- HfRuGe(231) surface (space group Ima2): ML-r2SCAN meta-GGA surface energy γ 2.1 J/m²
- Ca2SiS4 (space group P21/c), (100) surface: ML-r2SCAN meta-GGA surface energy γ 0.4 J/m²
- ScNiPt (space group Pnma), (010) surface: ML-r2SCAN meta-GGA surface energy γ 1.8 J/m²
- Cu19Sn16(11-1) surface (space group P1): ML-r2SCAN meta-GGA surface energy γ 0.9 J/m²
- Ga4Te3(10-17) surface (space group R-3m): ML-r2SCAN+rVV10 surface energy γ 0.4 J/m²
- Pb8Ge23NbTe32(201) surface (space group Cm): ML-r2SCAN+rVV10 surface energy γ 0.4 J/m²
- Y12Ni6Sn(310) surface (space group Im-3): ML-r2SCAN meta-GGA surface energy γ 1.2 J/m²
- Ba3AuAs(010) surface (space group Ccce): ML-r2SCAN+rVV10 surface energy γ 0.4 J/m²
- YFe4As2 (space group P42/mnm), (100) surface: ML-r2SCAN meta-GGA surface energy γ 1.5 J/m²
- Fe2ReSi (space group Fm-3m), (331) surface: ML-r2SCAN meta-GGA surface energy γ 2.2 J/m²
- ThB2Cs(11-23) surface (space group R-3m): ML-r2SCAN meta-GGA surface energy γ 0.3 J/m²
- CrSiTe3 (space group R-3), (0001) surface: ML-r2SCAN+rVV10 surface energy γ 0.1 J/m²
- Ag2HgGeTeS3 (space group Cm), (010) surface: ML-r2SCAN+rVV10 surface energy γ 0.4 J/m²
- KNaLa2Hf2P2S12(11-1) surface (space group P2_1/c): ML-r2SCAN meta-GGA surface energy γ 0.3 J/m²
- GaBi2Se(100) surface (space group P4/mmm): ML-r2SCAN+rVV10 surface energy γ 0.4 J/m²
- YPtMg (space group Pnma), (001) surface: ML-r2SCAN meta-GGA surface energy γ 1.2 J/m²
- Al24Ni2Pd6Pt3Rh(11-20) surface (space group R-3m): ML-r2SCAN meta-GGA surface energy γ 1.5 J/m²
- Rb2TiTeS2(112) surface (space group Cmcm): ML-r2SCAN meta-GGA surface energy γ 0.3 J/m²
- CaNiGa2(201) surface (space group Cmcm): ML-r2SCAN meta-GGA surface energy γ 1.1 J/m²
- Au7Mo24Zn(210) surface (space group Fm-3m): ML-r2SCAN meta-GGA surface energy γ 2.7 J/m²
- lanthanum cuprate(103) surface (space group I4/mmm): ML-r2SCAN+U+rVV10 surface energy γ 1.2 J/m²
- LaPd3Au2(11-20) surface (space group R3m): ML-DFT-LDA surface energy γ 1.5 J/m²
- Ti2ZnAl3(02-21) surface (space group R-3m): ML-r2SCAN meta-GGA surface energy γ 1.7 J/m²
- beryllium silicon nitride(001) surface (space group P4_12_12): ML-r2SCAN meta-GGA surface energy γ 2.3 J/m²